# Learned estimates of DFT results (not calculations)

Crystal, Symmetry, Theory, L* value
Mg2Pt3AuSn4, P-4m2, ML-r2SCAN meta-GGA, 81.9
ordered Sn0.5Ge0.5Sb, "R-3m, No. 166", ML-r2SCAN+rVV10, 95.6
Pt3Mo2Al, "P4/mmm, No. 123", ML-r2SCAN meta-GGA, 82.3
SrPt2Si, R-3m, ML-r2SCAN meta-GGA, 79.4
AlMg2Pd, "Cmcm, No. 63", ML-r2SCAN meta-GGA, 85.1
TeInCu4, "F-43m, No. 216", ML-r2SCAN meta-GGA, 84.2
TiIn5N6, "C2/m, No. 12", ML-r2SCAN meta-GGA, 59.7
In8Ir2Mo, "Immm, No. 71", ML-r2SCAN meta-GGA, 75.9